strontium zirconium titanium oxide Sr₄Zr₃TiO₁₂ in I4mm, neutral point defect V_Sr, Sr-rich | ML-DFT-r2SCAN | formation enthalpy 9.0 eV
CaSiAs₂S₆ in P1̄, (210)-oriented surface | ML-DFT-r2SCAN | surface energy γ 0.2 J m⁻²
amorphous HfO₂ with a crystalline Nb₃W overlayer | ML-DFT-r2SCAN (remark: a learned potential made the glass) | unrelaxed Wad 3.1 J m⁻²
Sb(011̄2)/single-layer Sb₂Te₃ | ML-r²SCAN+rVV10 | work per unit area to rigidly separate the interface 0.4 J m⁻²
Sr₂Ga₂As₂N in C2/m | ML-DFT-r2SCAN | B0 56 GPa
aluminum gallium arsenide AlGaAs₂ in I4̄2d, point defect Sn_Ga, optimal growth conditions for forming the defect | ML-r²SCAN+rVV10 with HSE06 band edges (remark: further charges may be stable) | formation energy with the Fermi level at midgap 0.4 eV
amorphous As18Ge18Se30S34 | ML-r²SCAN+rVV10 (remark: a learned potential made the glass) | formation energy relative to the pure elements -0.2 eV per atom
BaSi4O9 in P-6c2, N on O's site | ML-DFT-HSE06 (remark: further charges may be stable) | charge-state transition level (0/−) referenced to the VBM 2.1 eV